Estimated by a model fitted to DFT

Calculations on Au migration by the interstitial mechanism in La2O3 (P-3m1) (hexagonal, charge +3) with ML-r²SCAN yield a migration barrier of 1.44 eV.